Surrogate-model predictions

At the ML-r2SCAN+rVV10 level, Li$_{3}$Sb(100)/MgS(100) shows a work of separation of 0.59 J/m². At the ML-r2SCAN+rVV10 level, Ir$_{2}$Si(010)/CaPtO$_{3}$(110) (remark: this method failed a lab check: work of separation) shows a work of separation of 2.95 J/m². At the ML-r2SCAN+rVV10 level, Nb$_{3}$B$_{2}$(100)/RbAlF$_{4}$(100) (remark: this method failed a lab check: work of separation) shows a work of separation of 1.01 J/m². At the ML-r2SCAN+rVV10 level, BaGeF$_{6}$(01-12)/Sr$_{3}$SiO(100) shows a work of separation of 1.18 J/m². At the ML-r2SCAN+rVV10 level, Hf$_{3}$Ge$_{2}$(110)/Ni$_{2}$Si(100) shows a work of separation of 4.38 J/m². At the ML-r2SCAN+rVV10 level, TiRe(100)/Zr$_{3}$GeO$_{8}$(001) (remark: this method failed a lab check: work of separation) shows a work of separation of 2.87 J/m². According to ML-r2SCAN+rVV10, LaYO$_{3}$(001)/InOF(101) has a work of separation of 2.03 J/m². According to ML-r2SCAN+rVV10, Lu(10-10)/PdSi(011) has a work of separation of 4.07 J/m².